# Approximate values from a learned model for real and hypothetical materials (not calculations)

Formula  Symmetry  Theory  Offset of the lowest direct gap above the band gap computed with DD-r²SCANH [eV]
TlSrPO4  P212121  ML-DD-r2SCANH with spin-orbit coupling  0.05
InCuTeS3  P213  ML-DD-r2SCANH with spin-orbit coupling  0.03